Throughout this document, values are a machine-learned model's estimates of what the named functional would produce, not calculations or measurements. Some random noise has been added.

The surrogate HSE06 value of the Eb (positive if bound) for neutral pair from neutral constituents for the (C_O + Pd_Zn) complex in wurtzite ZnO (P6_3mc) is about 3.3 eV.
The value we adopt for the surrogate HSE06 defect-defect binding energy of the nearest-neighbour configuration of a vacant Se site and Ca at a site normally held by Mo in ML MoSe2 (remark: all defects neutral) is 2.1 eV.
Entry for the Fe-F pair (Fe_Ga–Fᵢ) in 3C-GaP: surrogate HSE06 binding energy (positive if they attract) (between neutral defects) = 1.3 eV.
In surrogate HSE06, the binding energy Eb (neutral pair from neutral constituents, > 0 is attractive) associated with the (H_O + Se_O) complex in theta-Al2O3 is -0.31 eV.
What does surrogate HSE06 give for the binding energy (positive if they attract) (between neutral defects) of the Br-Sb pair (Br$_{\mathrm{O}}$–Sb$_{\mathrm{Ge}}$) in α-quartz germanium dioxide? 0.9 eV.
Within the surrogate HSE06 approximation, the pair binding energy (neutral pair from neutral constituents, energy cost of separating the pair) for Mg substituting for Ti paired with vanadium in an interstitial position in rutile (TiO₂) takes the value 4.92 eV.
For an O–Na defect pair (O<sub>C</sub>–Na<sub>i</sub>) in 4H-silicon carbide, surrogate HSE06 gives the binding energy (positive if they attract) (between neutral defects) as about 1.7 eV.
For Re incorporated on the Ga sublattice paired with Cd incorporated on the Ga sublattice in alpha-GaN, the E_bind for neutral pair from neutral constituents (isolated defects minus complex) expected from surrogate HSE06 is about 1.7 eV.
With the surrogate HSE06 functional, the association energy for neutral defects (positive means attraction) for the Nb–Y complex (Nbᵢ–Y_Ga) in zinc-blende gallium arsenide (F4̄3m, No. 216) works out to about 0.8 eV.
Within surrogate HSE06, the binding energy (drop in energy from two distant neutral defects to one neutral pair) for an extra Pd atom on the monolayer and one Nb atom adsorbed on the sheet on neighbouring sites in ML MoS2 comes to about 0.9 eV.
